Properties predicted by machine learning for possibly hypothetical materials:

Within ML-r2SCAN+D3, a-Se0.84Ge0.11Si0.05 (remark: a learned potential made the glass) is found to have a predicted gap without tail states of 1.8 eV. Within ML-HSE, amorphous silicon strontium oxynitride (Sr/(Si+Sr) = 0.47, N/(N+O) = 0.28) (remark: a learned potential made the glass) is found to have a predicted gap with tail states of 3.9 eV. a-Al0.39Si0.35La0.26O1.67 was studied in ML-r²SCAN (remark: a learned potential made the glass), where its predicted gap with tail states equals 4.4 eV. Within ML-r2SCAN+D3, amorphous As25Te75 (remark: a learned potential made the glass) is found to have a predicted gap without tail states of 0.9 eV. Within ML-r²SCAN, a-Ta0.53Si0.41Sc0.06O2.23 (remark: a learned potential made the glass) is found to have a predicted gap with tail states of 3.9 eV. a-Te0.53As0.26Ge0.21 was studied in ML-r2SCAN+D3 (remark: a learned potential made the glass), where its predicted gap without tail states equals 1.0 eV. amorphous silicon titanium strontium oxynitride (Ti/(Si+Ti+Sr) = 0.08, Sr/(Si+Ti+Sr) = 0.03, N/(N+O) = 0.06) was studied in ML-r²SCAN (remark: a learned potential made the glass), where its predicted gap with tail states equals 2.8 eV. a-Ge0.6Te0.31S0.09 was studied in ML-r2SCAN+D3 (remark: a learned potential made the glass), where its predicted gap without tail states equals 1.1 eV. a-S0.45As0.35Ge0.16Sb0.04 was studied in ML-HSE (remark: a learned potential made the glass), where its predicted gap without tail states equals 2.3 eV. amorphous Sb80Ta20 oxynitride with 30% N was studied in ML-r²SCAN (remark: a learned potential made the glass), where its predicted gap with tail states equals 2.1 eV. Within ML-HSE, a-La0.54Ti0.32Si0.14O1.73 (remark: a learned potential made the glass) is found to have a predicted gap with tail states of 4.8 eV. Within ML-r2SCAN+D3, amorphous As9Sb5Se86 (remark: a learned potential made the glass) is found to have a predicted gap without tail states of 1.5 eV.